Estimated by a model fitted to DFT

Pm-3m MgPd(110) on Fd-3m Ge(110); ML-estimated r2SCAN+rVV10 (remark: this method failed a lab check: work of separation); W_sep: 2.17 J m⁻²
Fm3̄m thorium monoselenide (100)/Cmcm Sr₃Sn₂O₇(100) interface; ML-estimated r2SCAN+rVV10 (remark: this method failed a lab check: work of separation); W_sep: 1.46 J m⁻²
Fm-3m Rh(110) on Fd-3m PrPt2(100); ML-estimated r2SCAN+rVV10; W_sep: 4.4 J m⁻²
P4̄2₁m barium tritelluride (100)/F4̄3m aluminum arsenide (111)A interface; ML-estimated r2SCAN+rVV10; W_sep: 0.89 J m⁻²